Approximate values from a learned model (not first-principles results):

Calculations on the (20-1) surface of Ca6PdIn3 [P21/m] with ML-r²SCAN yield a workfunction of 3.06 eV.
Calculations on the (110) surface plane of Al2Ir3Mo [P4/mmm, #123] with ML-r²SCAN yield a workfunction of 4.97 eV.
With ML-r²SCAN, we obtain for the (10-11) surface of CaSb2In [P63/mmc] a workfunction of 4.16 eV.
Calculations on the (112) surface plane of W2NaKO6 [P4/mmm, #123] with ML-r²SCAN yield a workfunction of 3.47 eV.